Machine-learning estimates, not calculations

1. corundum (alumina), defect pair of C incorporated on the Al sublattice and an Al interstitial: surrogate HSE binding energy of the complex ((C_Al–Al_i)^{2-} from C_Al^{3-} + Al_i^{+}, isolated defects minus complex) 6.53 eV
2. 4H-SiC (P63mc), Ga on Si's site next to interstitial N: ML-predicted HSE (remark: shallow levels aren't counted) (0/+) CTL above the VBM 0.53 eV
3. rutile GeO2 (P42/mnm), Lu on Ge's site next to a vacancy of O: ML-predicted HSE binding energy of the complex ((Lu_Ge–V_O)^{-} from Lu_Ge^{-} + V_O^{0}, isolated defects minus complex) 0.6 eV
4. GaN (gallium nitride), defect pair of Y incorporated on the Ga sublattice and a N-site vacancy: surrogate HSE (remark: shallow levels aren't counted) (+/2+) CTL below the CBM 2.71 eV
5. HfZrO4 (HZO) (Pc), defect pair of Li incorporated on the Hf sublattice and N incorporated on the O sublattice, an ordered alloy: ML-HSE binding energy of the complex (Fermi level at the host's own trapped hole's level, isolated defects minus complex) 2.9 eV
6. HfO2 (hafnium oxide) (P21/c), B interstitial migration, monoclinic, -1 charge state: ML-r²SCAN migration barrier 1.62 eV
7. cubic yttrium oxide (Ia-3), defect pair of As incorporated on the Y sublattice and H at an interstitial site: estimated HSE (remark: shallow levels aren't counted) (-/+) CTL above the VBM 3.41 eV
8. monoclinic gallium oxide, defect pair of Li at an interstitial site and Na at an interstitial site: ML-estimated HSE binding energy of the complex ((Li_i–Na_i)^{2+} from Li_i^{+} + Na_i^{+}, isolated defects minus complex) -0.19 eV
9. Si (silicon), defect pair of Ag at a substitutional site and Se at a substitutional site: ML-predicted HSE binding energy of the complex (Fermi energy at mid-gap, isolated defects minus complex) 1.91 eV
10. monoclinic ZrO2 (P21/c), Si on Zr's site next to Zr on O's site: ML-estimated HSE (remark: shallow levels aren't counted) (+/2+) CTL below the CBM 1.4 eV
11. rutile TiO2 (P42/mnm), Be on Ti's site next to a vacancy of Ti: ML-HSE (remark: shallow levels aren't counted) (2-/0) CTL above the VBM 0.87 eV
12. bixbyite In2O3 (Ia-3), Ga on In's site next to a vacancy of In: ML-predicted HSE (remark: shallow levels aren't counted) (3-/0) CTL above the VBM 2.16 eV
13. GaAs (gallium arsenide), defect pair of Ag incorporated on the Ga sublattice and In incorporated on the Ga sublattice: ML-HSE binding energy of the complex (Fermi energy at the conduction band edge, isolated defects minus complex) -0.03 eV
14. zircon-type hafnium silicate, defect pair of In incorporated on the Hf sublattice and an O-site vacancy: surrogate HSE (remark: shallow levels aren't counted) (3-/-) CTL above the VBM 6.62 eV
15. GaP (gallium phosphide), defect pair of F incorporated on the P sublattice and Ge incorporated on the Ga sublattice: ML-estimated HSE (remark: shallow levels aren't counted) (+/2+) CTL below the CBM 1.87 eV
16. wurtzite AlN (P63mc), Sb on Al's site next to interstitial vanadium (V, which isn't a vacancy): ML-HSE (remark: shallow levels aren't counted) (-/0) CTL above the VBM 4.78 eV